| Compound | Space group | System | Theory | Result |
|---|---|---|---|---|
| ORa2Se | R3m | at 300 K | ML-r²SCAN | frequency below which heat is carried (50%) 37.2 cm-1 |
| GeInKSe4 | P2_1 | - | ML-r2SCAN+rVV10 and r2SCAN | size of hydrostatic d 3.18 pC/N |